{"compound": "V5Zn3Sb2As", "space_group": "Pnma", "system": "(201) surface", "method": "ML-r2SCAN", "electron work function [eV]": 4.3}
{"compound": "amorphous Al82Ti15Si3 oxide", "method": "ML-r²SCAN+rVV10", "remark": "a learned potential made the glass", "gravimetric density [g/cc]": 3.3}
{"compound": "tetragonal IrO6Sr2Ta", "space_group": "I4/m", "system": "Dy at the Sr position", "method": "an ML model of the study of a defect (r²SCAN, against HSE06's band edges)", "remark": "further charges may be stable", "defect formation enthalpy at mid-gap EF under the growth conditions most favourable to the defect [eV]": 1.9}
{"compound": "C17H14CuN3S", "space_group": "P-1", "method": "ML-r²SCAN+rVV10, quasi-harmonic to first order", "direction-averaged linear expansion coefficient αL(300 K) computed with the r2SCAN functional [ppm/K]": 20}
{"compound": "tetragonal Ca4O12Ta3Ti", "space_group": "P4/mcc", "method": "ML-r2SCAN", "predicted Eg [eV]": 0.0}
{"compound": "trigonal Mg2WZn2Zr", "space_group": "P-3m1", "method": "ML-r2SCAN", "remark": "without LO-TO splitting", "maximum zone-center phonon frequency (no LO-TO splitting) [1/cm]": 292}
{"compound": "C2/c MgGeO3(110) on F-43m InP(100)", "method": "ML-r²SCAN+rVV10 with HSE06 band edges", "band offset VBM(MgGeO3) − VBM(InP) [eV]": -3.2}
{"compound": "monoclinic CuSnTe", "space_group": "P21/c", "method": "ML-r²SCAN+rVV10", "modulus of elasticity in shear [GPa]": 24}
{"compound": "hexagonal Ga2InNi3", "space_group": "P63", "system": "migration of the Ni interstitial, path: the easiest", "method": "ML-r²SCAN on a learned potential's paths", "diffusion energy barrier [eV]": 0.7}
{"compound": "W3Mo–a-ZrO2 interface, interfacial oxygen 7 nm⁻²", "method": "ML-r2SCAN", "remark": "a learned potential made the glass", "rigid work of separation [J/m^2]": 3.0}
{"compound": "LaSF(001)/Te2O5(001) interface, lattice match 2", "method": "ML-r²SCAN+rVV10 with HSE06 band edges", "band offset VBM(LaSF) − VBM(Te2O5) [eV]": 1.5}
{"compound": "trigonal CdMo2N4Zn", "space_group": "P-3m1", "method": "ML-PBEsol + spin-orbit coupling", "ρ(300 K) [micro-ohm cm]": 41}
{"compound": "rhombohedral BaC2Ge2HfN2", "space_group": "R3m", "system": "(01-18) facet", "method": "ML-r2SCAN", "surface energy γ [J/m^2]": 0.9}
{"compound": "bilayer SbMnTe3", "method": "ML-r²SCAN+rVV10", "remark": "this method failed a lab check", "ideal work of separation [J/m^2]": 0.36}
{"compound": "VN(100) contact to 1L ZrNCl", "method": "ML-r²SCAN+rVV10", "unrelaxed W_sep [J/m^2]": 0.5}
{"compound": "orthorhombic BaCa2O3", "space_group": "Pnma", "method": "ML-DD-r²SCANH with spin-orbit coupling", "predicted Eg [eV]": 5.4}